Surrogate-model predictions

With estimated HSE06, we obtain for vanadium (V, which isn't a vacancy) on Si's site next to interstitial Li in diamond cubic Si [Fd-3m] a binding energy (positive if they attract) (vanadium_Si(0) + Li_i(+1) → vanadium_Si–Li_i(+1)) of 0.27 eV. With ML-estimated HSE06, we obtain for Mg substituting for C paired with a Sr_C substitution in C [Fd-3m] a binding energy (positive if they attract) (Mg_C(+1) + Sr_C(+1) → Mg_C–Sr_C(+2)) of 7.2 eV. Calculations on the He interstitial, q = +2 in α-Al2O3 with ML-r2SCAN yield a migration energy of 2.79 eV. With surrogate HSE06, we obtain for gallium at an oxygen site paired with phosphorus on the oxygen site in alpha-SnO [P4/nmm] a neutral-state association energy of 1.54 eV. With surrogate HSE06, we obtain for As occupying one B site in the first coordination shell of an interstitial Fe atom in cubic BAs [F-43m] a binding energy (positive if they attract) (As_B(0) + Fe_i(0) → As_B–Fe_i(0)) of 0.59 eV. With ML-predicted HSE06, we obtain for the nearest-neighbour configuration of Sn at a site normally held by Zr and substitutional C on the O site in zircon, ZrSiO4 a pair binding energy for a Fermi level at mid-gap of 0.71 eV. With estimated HSE06, we obtain for a Ba atom occupying a Ti site next to a N atom occupying an O site in tetragonal SrTiO3 a binding energy (positive if they attract) (Fermi level at mid-gap) of 0.32 eV. With ML-predicted HSE06, we obtain for Li substituting for Si paired with the C-on-Si substitution at nearest-neighbour distance in alpha-quartz SiO2 [P3221] (remark: shallow levels aren't counted) a thermodynamic charge transition level (+2/+1) from the valence band of 0.53 eV.